Properties predicted by machine learning for known or invented materials (not first-principles results):

We ran ML-r²SCAN on Au$_{2}$CuPt$_{2}$ in C2/m, monoclinic and found that its plasma frequency is 5.5 eV.